Estimates, from a fitted model

Columns: ML-estimated band gap E_g [eV]; ML-estimated hardness [GPa]; ML-estimated characteristic Debye temperature [kelvins]; ML-estimated volume modulus [GPa]; ML-estimated formation enthalpy [eV/atom]
In3AgS5, 1.76, 2.0, 220, 64, -0.65
Sr2Mg0.1Zn0.9SbP, 1.00, 3.2, 260, 44.8, -0.97
CsSrCO3F (P-6m2), 6.36, 2.5, 290, 47.8, -2.64
Li2TeSnSe6, 1.48, 1.3, 200, 27.5, -0.55
Rb0.3Cs0.7EuBr3, 2.91, 0.63, 130, 16.6, -2.26
BrCoO, 2.49, 4.0, 220, 32.1, -0.91
K2Ce2Te7, 0.98, 1.4, 160, 25.8, -1.21
Cs0.8Rb0.2InTe2, 1.90, 1.0, 120, 14.3, -0.83
Hf2.1Si0.9N4, 3.05, 18, 460, 221, -1.62
MoFe(RuO3)2, 0.60, 10, 430, 198, -1.42
AlSb0.7As0.3, 1.63, 4.5, 320, 62, -0.35
SrZr0.04Ti0.96N2, 1.62, 8, 440, 116, -1.53
KH3N3O3, 3.62, 0.9, 270, 16.5, -0.52
CsTl0.84Cl1.2Br1.8 (#225), 2.28, 0.53, 110, 13.0, -1.34
GaI2.85Ta0.15O9, 3.90, 3.3, 250, 34.6, -0.76
Sb2SeS1.9O0.1, 1.35, 0.9, 200, 28.1, -0.30